# A fitted model's guesses for possibly hypothetical materials

Cs2AgMnCl5 in Cmc21, orthorhombic | ML-r²SCAN+U+rVV10 | maximum sphere-projected spin moment: 4.4 μB
SrMgIrP2 in I-4, tetragonal | ML-r2SCAN meta-GGA | maximum sphere-projected spin moment: 0.3 μB
Fe2Co2IrPtZn2 in P-4m2, tetragonal | ML-r2SCAN meta-GGA | maximum sphere-projected spin moment: 3.2 μB
Ca2Ni2PdRh2 in P31m, trigonal | ML-r2SCAN meta-GGA | maximum sphere-projected spin moment: 0.7 μB
La2Al3Mo3O13 in Amm2, orthorhombic | ML-r2SCAN meta-GGA | maximum sphere-projected spin moment: 1.2 μB
RbGdP12C2O30 in C2/c, monoclinic | ML-r2SCAN meta-GGA | maximum sphere-projected spin moment: 6.8 μB
Hg3OsCl6 in C2/c | ML-r²SCAN+rVV10 | maximum sphere-projected spin moment: 1.0 μB
Ac2MgRuO8 in P-1, triclinic | ML-r²SCAN+U | maximum sphere-projected spin moment: 1.0 μB
C15F11Cl2MnN3 in C2/c, monoclinic | ML-r²SCAN+rVV10 | maximum sphere-projected spin moment: 4.1 μB
Ca7Fe3Mo2F32 in P21 | ML-r²SCAN+U | maximum sphere-projected spin moment: 4.0 μB
CaMoCoC2 in I-4m2 | ML-r2SCAN meta-GGA | maximum sphere-projected spin moment: 0.8 μB
Hf3Mn2Si3 in Cmcm, orthorhombic | ML-r2SCAN meta-GGA | maximum sphere-projected spin moment: 2.7 μB
Fe3Ir4Ru8 in Pm-3m, cubic | ML-r2SCAN meta-GGA | maximum sphere-projected spin moment: 3.2 μB
V13Ga3 in Amm2, orthorhombic | ML-r2SCAN meta-GGA | maximum sphere-projected spin moment: 1.2 μB
AgFe6Ge6 in P6/mmm, hexagonal | ML-r2SCAN meta-GGA | maximum sphere-projected spin moment: 2.5 μB
NiMgTe2O6 in Cmmm | ML-r²SCAN+U | maximum sphere-projected spin moment: 1.7 μB